Properties predicted by machine learning for possibly hypothetical materials (not first-principles results).

At the ML-DFT-r2SCAN level, cubic Na8TiN4 [Fd-3m] shows a low-frequency dielectric constant of 9.2.